Estimates, from a fitted model

# ML-estimated highest phonon frequency [cm⁻¹]; ML-estimated Debye temperature θ_D [K]
tetragonal YNO4 (I41/amd) | 1335 430
F6Rb2Ti | 636 250
K4P2Br10O | 643 130
Cr1.8816Pr0.0784Se3 | 282 280
AlZnSiH | 1163 440
Ho3V2P3Ag6S20 | 585 230
hexagonal Sn3Tb5I (P63/mcm) | 180 220
NbRbSb2O6 | 844 260
K2P | 297 240
orthorhombic RbN3Cs8 (C2221) | 287 96
Zr5C2 | 567 390
SrRu2O4 | 648 400
FeO8PrTa2 | 866 430
BaSb2O5 | 770 320
SrBa2TeO6 | 745 370
Ta0.3Zr0.7Te3 | 226 170
trigonal TbCaPO5 (P3121) | 1036 480
TmLiGeO4 | 826 450
VTi3RbTe9 | 290 150
SnAlSrH | 1150 300
Ba3V2Se18P4 | 489 170
Y2CdCoO5 | 661 390
RhV2Li3O8 | 880 470
cubic Ca2.28Ho1.72Bi3 (I-43d) | 183 190